- indium(II) bromide in I4/mmm, #139, (116) facet: ML-r2SCAN+rVV10 specific surface energy 0.2 J m⁻²
- ScSnF5 in Immm, Sn on F's site: ML-r2SCAN with HSE06 band edges (remark: further charges may be stable) (+/0) donor level above the valence band 1.9 eV
- NbO6Ra2Tl in R-3, #148, (01-15) facet: ML-r²SCAN specific surface energy 1.0 J m⁻²
- Ca6KLuS8 in P-3m1, #164, temperature: 300: ML-r²SCAN average lattice thermal conductivity κ_L at 300 K without isotope scattering (Boltzmann transport equation, r2SCAN) 7 W/m·K
- NbO7Si2Sr in C2, #5, V_O: ML-r2SCAN with HSE06 band edges (remark: further charges may be stable) (0/-) acceptor level above the valence band 2.1 eV
- K4Pa3O10 in I4/mmm: ML-r²SCAN predicted band-gap energy 0.0 eV
- CrPTi in Pnma, #62, (001) facet: ML-r²SCAN work function Φ 4.0 eV
- Al3Ni2PdSc3 in P-62m, #189: ML-r²SCAN rigidity modulus 37 GPa
- amorphous Se53Te47: ML-r2SCAN with HSE06's shift (remark: a learned potential made the glass; this method failed a lab check) predicted Tauc-plot optical bandgap 0.7 eV
- B2HfMn3 in P6/mmm, #191: ML-PBEsol with spin–orbit coupling bulk resistivity at room temperature 36 μΩ·cm
- NbRe deposited on amorphous ZrO2: ML-r²SCAN (remark: a learned potential made the glass; this method failed a lab check) WF_eff 4.0 eV
- YNiRu in Pnma: ML-r²SCAN rigidity modulus 45 GPa
- Ga3LaO21Sn3Y6 in Pnma, #62: ML-r2SCANh ε_s 19
- ordered ZnTe0.5Se0.5 in I-42d, #122, Te_Se, optimal growth conditions for forming the defect: ML-r2SCAN+rVV10 with HSE06 band edges (remark: further charges may be stable) defect formation energy E^f for a mid-gap Fermi level 0.0 eV
- antimony monophosphide in R3m, #160: ML-r2SCAN+rVV10, quasi-harmonic to first order direction-averaged linear expansion coefficient α_L(300 K) computed with the r2SCAN functional 11 10⁻⁶/K
- orthorhombic Cu3Sn(100) covered by orthorhombic V6Si5(010): ML-r2SCAN+rVV10 (remark: this method failed a lab check) work of separation 2.9 J m⁻²
- Bi2InP4Pd4 in Pm, #6: ML-r²SCAN unscreened plasma frequency 3.5 eV
- Ca3CdO4 in P4/mmm, #123, N_O: an ML model of the study of a defect (r2SCAN+rVV10, against HSE06's band edges) (remark: further charges may be stable) defect formation energy for a midgap Fermi level, minimized over the allowed atomic chemical potentials 3.2 eV
- non-crystalline (SiO2)0.802(Li2O)0.102(Al2O3)0.096: ML-r²SCAN (remark: a learned potential made the glass) static relative permittivity 5.0
- LaInSe3 in P21/m, at 300 K: ML-r2SCAN+rVV10 k_L (no isotope scattering) 1.2 W/m·K
- Co3C5 in P4/mmm, (100) surface: an ML model of the study of adsorption in HSE06+D4 (starting from r2SCAN+rVV10's structures) sulfur adsorption energy E_ads at the HSE06-D4 level -1.3 eV
- hexagonal Mn5Ge3(0001)/tetragonal PbTiO3(100) contact: ML-r2SCAN+rVV10 with HSE06 band edges (remark: this method failed a lab check) Schottky barrier Φ_n 0.5 eV
- OSb2Se2 in P4/nmm, #129: ML-r²SCAN predicted band-gap energy 0.1 eV
- monoclinic bismuth scandium oxide, Sn_Bi, optimal growth conditions for forming the defect: ML-r2SCAN with HSE06 band edges (remark: further charges may be stable) defect formation energy E^f for a mid-gap Fermi level 1.4 eV
- Mn2Si2Y in I4/mmm, #139: ML-r²SCAN K_0 107 GPa
- In0.5Al0.0625Ga0.4375As/MgSSe (Se fraction 0.8125), (001) orientation, at the in-plane lattice constant of GaAs: ML-HSE06 with spin–orbit coupling (remark: this method failed a lab check) conduction band offset ΔE_c (positive if lower in the first layer) 0.7 eV
- AsDyTe in Pnma, #62: ML-r²SCAN K_0 70 GPa
- Cs3Y9Mg16Cu6Te20S14 in P-1: ML-r²SCAN average lattice thermal conductivity κ_L at 300 K without isotope scattering (Boltzmann transport equation, r2SCAN) 1.0 W/m·K
- stack of two CdGeTe3 monolayers: ML-r2SCAN+rVV10 (remark: this method failed a lab check) work of separation 0.29 J m⁻²
- H4Rb2Zn in Pnma, #62, Pt_Zn: ML-r2SCAN with HSE06 band edges (remark: further charges may be stable) (0/-) acceptor level above the valence band 3.7 eV
- non-crystalline Ge62Si13Te25 (at.%): ML-r2SCAN+D3 (remark: a learned potential made the glass) formation energy 0.0 eV/atom
- amorphous H55Fe37C8 at 2.000 g/cm³: ML-r2SCAN+rVV10 (remark: a learned potential made the glass) Young's modulus (Y) 134 GPa